| formula | symmetry | system | theory | remark | result |
|---|---|---|---|---|---|
| cubic Tl2YNpO6 | Fm-3m | calculated at 300 K | ML-r2SCAN+U | - | lattice thermal conductivity without isotope scattering 2.17 W/m-K |
| tetragonal Mg3Ta3Pd4 | P4/mmm | (102) surface plane | ML-DFT (r2SCAN) | - | E_surf 1.70 J/m^2 |
| 1L-Bi2Se3 supported on As(01-12) | - | - | ML-r2SCAN+rVV10 | - | work of separation without relaxation 0.33 J/m^2 |
| monoclinic LiMoF6 | C2/m | - | ML-r2SCAN+U | - | m_h* 20.2 m_e |
| film of rhombohedral RbTmS2(0001) on cubic Si(100), coincidence cell 2 | - | - | ML-r2SCAN+rVV10 | this method failed a lab check | work per unit area to separate the interface into two free surfaces 0.38 J/m^2 |
| film of cubic FeNi3(100) on hexagonal YCu5(10-10), coincidence cell 2 | - | - | ML-r2SCAN+rVV10 | this method failed a lab check | work per unit area to separate the interface into two free surfaces 3.71 J/m^2 |
| tetragonal TiMoC2 | P4/mmm | Va_C migration, path: the easiest | ML-r2SCAN on a learned potential's paths | - | activation barrier for hopping 2.49 eV |
| Pb2As2S6 | R-3 | (0001) surface | ML-r2SCAN+rVV10 | - | ionisation energy 5.89 eV |
| amorphous Si55Y45 oxynitride with 39% N | - | - | ML-r2SCAN+rVV10 | a learned potential made the glass | Young modulus 123 GPa |
| film of orthorhombic ZrGe2(010) on cubic LaAlO3(110) | - | - | ML-r2SCAN+rVV10 | this method failed a lab check | work per unit area to separate the interface into two free surfaces 1.73 J/m^2 |
| orthorhombic Fe3GaIn2 | Pmmm | - | ML-DFT (r2SCAN) | - | predicted VBM–CBM gap 0.00 eV |
| orthorhombic Si | Cmcm | silicon self-interstitial | ML-r2SCAN with HSE06 band edges | further charges may be stable | trap level E_t − E_v (+/0) 0.45 eV |
| Ga2Ge2O7 | C2/m | (20-1) surface | ML-DFT (r2SCAN) | - | ionisation energy 8.33 eV |
| PtGe2 on a ZnTe(110) substrate | - | - | ML-DFT (r2SCAN) | - | areal energy density of the interface 0.84 J/m^2 |
| Cs2NaErCl6 | Fm-3m | Ca on Na's site | ML-hybrid DFT (HSE06) | further charges may be stable; 4f levels left out | trap level E_t − E_v (+/0) 6.20 eV |
| F-43m SiC(110) on F-43m TmNiSb(100) | - | - | ML-r2SCAN+rVV10 | this method failed a lab check | work per unit area to separate the interface into two free surfaces 2.46 J/m^2 |
| hexagonal Zr5Ge3 | P6_3/mcm | - | ML-PBEsol + spin-orbit coupling | - | ρ(300 K) 43.2 uOhm cm |
| monoclinic C7H3Br2N | C2/m | - | ML-r2SCAN+rVV10 | - | predicted VBM–CBM gap 3.04 eV |
| orthorhombic Zr5ScMg6 | Cmmm | - | ML-DFT (r2SCAN) | - | Drude plasma frequency 2.63 eV |
| CdSe/Cd0.875Mg0.125Se0.25Te0.75 heterostructure (substrate: CdSe0.625Te0.375(110)) | - | - | ML-HSE06 + spin-orbit coupling | this method failed a lab check | ΔE_c (second layer relative to the first layer) 0.68 eV |
| rhombohedral Si19Te8 | R3c | calculated at 300 K | ML-r2SCAN+rVV10 | - | lattice thermal conductivity without isotope scattering 4.6 W/m-K |
| TbNdFe4Si20 | P4/mmm | - | ML-DFT (r2SCAN) | - | modulus of rigidity (G) 97 GPa |
| tetragonal Mg3GaSi12 | P4/mnc | (111) surface plane | ML-DFT-PBEsol | - | E_surf 0.89 J/m^2 |
| AgAuBi6 | R-3 | - | ML-r2SCAN+rVV10 | - | modulus of rigidity (G) 12.5 GPa |